ML estimates for real and hypothetical materials (not simulated directly)

When triclinic Cs₅Ce₃Cr₃Cu₁₀O₁₈ (P1̄) is calculated with ML-r2SCAN+U, the hole effective mass mh* is 13.9 m0.

We ran ML-r2SCAN+rVV10 on tetragonal CsKCaBr₄ (I4mm) and found that its hole effective mass mh* is 3.24 m0.

When tetragonal ScTiSbO₆ (P4₂nm) is calculated with ML-r2SCAN+rVV10, the hole effective mass mh* is 1.84 m0.

We ran ML-DFT (r2SCAN) on triclinic Nb₁₆O₂₅ (P1̄) and found that its hole effective mass mh* is 5.3 m0.

When cubic Ge₃Se₄ (P2₁3) is calculated with ML-r2SCAN+rVV10, the hole effective mass mh* is 2.00 m0.

When monoclinic C₁₂H₆Br₄O₄S (C2/c) is calculated with ML-r2SCAN+rVV10, the hole effective mass mh* is 5.6 m0.

When trigonal Sr₂In₂S₅ (P3̄m1) is calculated with ML-HSE06 with spin-orbit coupling where it matters, averaged at 300 K, over all directions, the average effective mass of holes with the HSE06 hybrid functional is 1.55 m0.

We ran ML-r2SCAN+U on trigonal AgZnIrF₆ (P3̄1c) and found that its hole effective mass mh* is 7.4 m0.

We ran ML-DFT (r2SCAN) on RbTiClO6 (P2) and found that its hole effective mass mh* is 11.6 m0.

When triclinic Ga₉Co₃Ge₅Bi₄PbO₃₆ (P1) is calculated with ML-DFT (r2SCAN), the hole effective mass mh* is 7.1 m0.

We ran ML-DFT (r2SCAN) on trigonal Tl₃RbMo₂O₈ (P3̄m1) and found that its hole effective mass mh* is 1.95 m0.

When orthorhombic BiGaTiS₅ (Pnma) is calculated with ML-r2SCAN+rVV10, the hole effective mass mh* is 0.92 m0.

When cubic KRhO₂ (Fd3̄m) is calculated with ML-DFT (r2SCAN), the hole effective mass mh* is 6.0 m0.

We ran ML-DFT (r2SCAN) on BaLa2In2O7 (P42/mnm) and found that its hole effective mass mh* is 1.23 m0.

When tetragonal Cs₂WSBr₅ (I4mm) is calculated with ML-r2SCAN+U+rVV10, the hole effective mass mh* is 4.6 m0.

We ran ML-HSE06 with spin-orbit coupling where it matters, averaged at 300 K, over all directions on orthorhombic Zn₄Te₃Se (Pmm2) and found that its average effective mass of holes with the HSE06 hybrid functional is 0.40 m0.